crystal, space group, functional, plasma frequency [eV]
ZnCr2CuNi28, No. 189, ML-DFT-r2SCAN, 3.51